At the ML-r2SCAN meta-GGA level, the (10-11) surface plane of Na2HfF6 (sodium hexafluorohafnate) [P321, no. 150] (from the bulk band edges) shows an ionization potential of 9.96 eV.
According to ML-r2SCAN meta-GGA, SrMgP2Si [Imm2, no. 44] has a shear modulus μ of 33.1 GPa.